K3Sc3USe8 (R-3m); ML-r²SCAN+rVV10; average electron effective mass 4 m0
Cs4NpHg2Pt2O8 (P-1); ML-r2SCAN; average electron effective mass 9 m0
C₉H₁₆N₂O₃ (#2); ML-r²SCAN+rVV10; average electron effective mass 7 m0
GaLaF₄ (#62); ML-r2SCAN; average electron effective mass 2.3 m0
NaTiS₄ (#15); ML-r²SCAN+rVV10; average electron effective mass 1.5 m0
KTlTiCl₆ (#8); ML-r²SCAN+rVV10; average electron effective mass 5 m0
Si₂₀H₃₆N₄O₁₀ (#166); ML-r²SCAN+rVV10; average electron effective mass 1.7 m0
SrIn2HfO6 (R3); ML-r2SCAN; average electron effective mass 0.4 m0
Cs₆K₆RbCa₆H₂₅ (#139); ML-r2SCAN; average electron effective mass 0.8 m0
Pb₂Bi₂S₅ (#62); ML-r²SCAN+rVV10; average electron effective mass 0.4 m0
Bi₂GeSe₅ (#36); ML-r2SCAN; average electron effective mass 0.26 m0
Ba₉V₆Si₂S₂₇O (#12); ML-r2SCAN; average electron effective mass 9 m0